- tetragonal As2Ba5O2(0 0 1) surface (P4/mmm, no. 123): ML-DFT (r2SCAN) specific surface energy 0.39 J/m^2
- In0.375Al0.4375Ga0.1875As0.3125Sb0.6875/InAs0.125P0.875 on InP(110): ML-HSE06 with spin–orbit coupling (remark: this method failed a lab check) valence band step from InAs0.125P0.875 to In0.375Al0.4375Ga0.1875As0.3125Sb0.6875 0.94 eV
- Cs2HgS2 (Cmmm): ML-hybrid DFT (HSE06) high-frequency dielectric constant 3.39
- Al0.9Mg0.1O1.45 in contact with 4H-SiC: ML-r²SCAN with hybrid band edges (remark: a learned potential made the glass; this method failed a lab check) electron tunneling barrier 0.89 eV
- TiO2(110) (P42/mnm)/ZnGa2Te4(100) (I-4) heterojunction: ML-r²SCAN+rVV10 with HSE06 band edges valence band step from ZnGa2Te4 to TiO2 -2.38 eV
- triclinic Ba2NiO9Te3(0 1 0) surface (P-1, no. 2), from the bulk band edges: ML-hybrid DFT (HSE06) VBM depth below vacuum 5.90 eV
- Zr7Ag14As5 (P-3m1): ML-DFT (r2SCAN) heat of formation -0.39 eV/atom
- monoclinic Co2MgNa2O14P4Zn (C2, no. 5): ML-DFT (r2SCAN) average LTC at 300 K excluding isotope scattering, from r2SCAN Boltzmann transport calculations 1.63 W/(m K)
- crystalline MoC gate electrode on ZrO2, with 2 O/nm² at the interface: ML-DFT (r2SCAN) (remark: a learned potential made the glass; this method failed a lab check) gate electrode EWF 4.07 eV
- AgSbF6(100) (Ia-3)/CdSe(10-10) (P63mc) heterojunction: ML-r²SCAN+rVV10 with HSE06 band edges valence band step from CdSe to AgSbF6 -1.80 eV
- hexagonal Al3Nb2Rh (P63/mmc, no. 194): ML-DFT (r2SCAN) electron-phonon resistivity at 300 K 36.5 micro-ohm cm
- La2MoO6 (P4mm), (001) surface: ML-DFT (r2SCAN) VBM depth below vacuum 6.78 eV